Surrogate-model predictions

* m-HfO2, Br on O's site next to Ca on Hf's site: ML-predicted HSE06 (remark: shallow levels aren't counted) transition level for -1/-2 relative to the VBM 5.52 eV
* 4H-SiC, nearest-neighbour configuration of the N interstitial and one B atom in place of a host C atom: ML-predicted HSE06 (remark: shallow levels aren't counted) transition level above valence band (+3/+2) 0.16 eV
* wurtzite AlN, Nb_Al substitution next to substitutional Si on the Al sublattice: surrogate HSE06 reaction energy gain for Nb_Al(-2) + Si_Al(+1) → Nb_Al–Si_Al(-1) 1.37 eV
* hexagonal GeO2, complex of chlorine in place of one oxygen atom and tantalum on the germanium site: estimated HSE06 binding energy of the neutral pair 0.54 eV
* bixbyite In2O3 (space group Ia-3), 1NN complex of a single Y atom replacing In with Zr at a site normally held by In: surrogate HSE06 binding energy at E_F = mid-gap 0.07 eV
* Ge (space group Fd-3m), Ag migration by the interstitial mechanism, diamond-cubic, charge +2: ML-estimated r2SCAN hopping barrier for long-range diffusion 0.45 eV
* In0.5Ga0.5As, with In and Ga in alternate (001) planes (the real alloy is mostly random), W interstitial in the +6 charge state: ML-predicted r2SCAN migration barrier 1.84 eV
* β-Si3N4, vacancy of N next to a vacancy of Si: ML-estimated HSE06 binding energy for E_F pinned at the valence band's top 2.78 eV
* wurtzite ZnO, Ti_Zn + V_Zn complex [0]: surrogate r2SCAN long-range migration barrier 1.4 eV
* InGaZnO4 (space group P2/m), Mn on In's site next to Ta on Zn's site, an ordered alloy: ML-HSE06 (remark: shallow levels aren't counted) transition level above valence band (+3/+2) 2.4 eV
* alpha-SnO, nearest-neighbour configuration of the Co interstitial and the Mn_i defect: estimated HSE06 binding energy when E_F lies at the valence band's top -0.67 eV
* monoclinic ZrO2 (space group P21/c), La_Zr-S_O complex: ML-HSE06 defect-pair binding energy for La_Zr(+1) + S_O(+6) → La_Zr–S_O(+7) 1.1 eV
* HfZrO4, Au_int carrying total charge +2, ordered ferroelectric: ML-predicted r2SCAN rate-limiting migration barrier 1.69 eV
* zinc-blende GaP, substitutional Se on the P sublattice diffusing with a P vacancy [0]: ML-r2SCAN diffusion barrier 2.85 eV
* diamond, Pd on C's site next to interstitial N: estimated HSE06 (remark: shallow levels aren't counted) transition level above valence band (+1/0) 1.44 eV
* rock-salt MgO, nearest-neighbour pair of N substituting for O and S at a site normally held by O: ML-HSE06 Fermi-level-dependent binding energy at the conduction band's bottom 0.02 eV